Values estimated by a neural network for materials that may not exist:

A dilute Si impurity in Sc (I4$_1$/amd) was studied in ML-DFT (r2SCAN), where its solution enthalpy referenced to the pure solute element equals -1.54 eV. Within ML-r²SCAN with HSE06 band edges, a ScAs/F-terminated diamond(111) Schottky contact (remark: this method failed a lab check) is found to have a Φ$_{Bn}$ of 0.76 eV.